Approximate values: calculated results with some random noise added.

Turning to SiO2 covered by CoTi (remark: a learned potential made the glass), the approximate DFT-r2SCAN unrelaxed work of separation amounts to about 1.59 J/m².
Question: For a CdPSe3/In2Se3-oct heterobilayer, what is the electron barrier from the lower sheet into the upper in approximate r²SCAN+rVV10 with HSE06 band edges? Answer: 1.19 eV.
What does approximate PBE0 give for the binding energy (positive if they attract) (F_O(+1) + Si_Hf(0) → F_O–Si_Hf(+1)) of Si_Hf–F_O in monoclinic hafnium(IV) oxide (P21/c)? 1.2 eV.
Using approximate r²SCAN+rVV10, we find that the work of separation for an AlN(10-10) (P63mc)/Mg4Ta2O9(0001) (P-3c1) junction is about 1.2 J/m².
If you need the transition level above valence band (+3/+1) for Va_O–Ti_Ga in beta-gallium sesquioxide (C2/m), approximate DFT-HSE06 gives 2.80 eV.
The transition level above valence band (+5/+2) for N_O–Mg_Ti in anatase (titanium(IV) oxide) (remark: Mg_Ti–N_O(+5) has rearranged away from the named sites; Mg_Ti–N_O(+5) may not be converged), according to approximate DFT-HSE06, is about 2.16 eV.
The short answer is that the approximate PBE0 binding energy (positive if they attract) (Al_Hf(0) + Al_Hf(0) → Al_Hf–Al_Hf(0)) for Al_Hf–Al_Hf in monoclinic ordered Hf0.5Zr0.5O2 (Pc, ordered alloy) (remark: the host may rearrange around Al_Hf–Al_Hf(0)) is about 2.00 eV.
Modelling the Ga-doped a-Ti0.33(Si,Ge)0.67/Si0.5Ge0.5 contact (sample 4, dopant on Ge site 4 in plane 2, next to 1 Ti, 3 Ge and 1 Si) with approximate HSE06 + SOC, one finds that the shift of the electron barrier is about 0.3 eV.
Our approximate DFT-r2SCAN estimate of the migration barrier (within the (0 0 1) plane) for Pt_i diffusion in hexagonal boron nitride (BN) (P63/mmc, hexagonal, q=0) is about 0.38 eV.
